Machine-learning estimates for real and hypothetical materials

Task: estimate the ML-HSE06 result for a (001) slab of barium yttrium manganese oxide BaY2MnO5 (Immm) (from the bulk band edges).
Answer: ionization energy 3.46 eV

Q: What does ML-HSE06 give for a (130) slab of lanthanum tantalum oxide LaTa3O9 (Pmmm) (from the bulk band edges)?
A: The ionization energy is 7.30 eV.

Task: estimate the ML-r²SCAN+U result for the (221) surface of Na2TlCrF8 (Cmmm) (from the bulk band edges).
Answer: ionization energy 7.33 eV

Task: estimate the ML-r2SCAN result for the GeP8 (100) surface (P-1) (from the bulk band edges).
Answer: ionization energy 5.25 eV

Q: What does ML-r²SCAN+U give for the SnMnGeO6 (110) surface (P42nm) (from the bulk band edges)?
A: The ionization energy is 7.85 eV.

Task: estimate the ML-r2SCAN result for the (301) surface of Li2CaSiS4 (I-42m) (from the bulk band edges).
Answer: ionization energy 5.95 eV

Q: What does ML-HSE06 give for a (010) slab of nickel vanadium oxide NiV2O6 (C2/m) (from the bulk band edges)?
A: The ionization energy is 8.37 eV.

Q: What does ML-HSE06 give for a (211) slab of barium yttrium iron oxide BaYFeO4 (Pnma) (from the bulk band edges)?
A: The ionization energy is 5.86 eV.

Q: What does ML-HSE06 give for the ZnBa2Ge2OTe6 (201) surface (P-421m) (from the bulk band edges)?
A: The ionization energy is 5.48 eV.

Q: What does ML-HSE06 give for a (010) slab of silver scandium tin telluride AgScSnTe3 (P21/m) (from the bulk band edges)?
A: The ionization energy is 4.82 eV.

Task: estimate the ML-r2SCAN result for the LaPO4 (301) surface (Pmna) (from the bulk band edges).
Answer: ionization energy 7.52 eV

Task: estimate the ML-HSE06 result for a (010) slab of sodium strontium fluoride NaSrF3 (P21/c) (from the bulk band edges).
Answer: ionization energy 9.00 eV

Q: What does ML-r²SCAN+rVV10 give for a (001) slab of silver copper zirconium selenide AgCuZrSe3 (Cmcm) (from the bulk band edges)?
A: The ionization energy is 5.06 eV.

Q: What does ML-r²SCAN+rVV10 give for the CuAsO4 (11-21) surface (P-62m) (from the bulk band edges)?
A: The ionization energy is 8.13 eV.

Q: What does ML-r2SCAN give for the columbite-type Ta2CdO6 (100) surface (from the bulk band edges)?
A: The ionization energy is 6.10 eV.

Q: What does ML-r²SCAN+rVV10 give for the (010) surface of K(OH)F (P21/c) (from the bulk band edges)?
A: The ionization energy is 5.41 eV.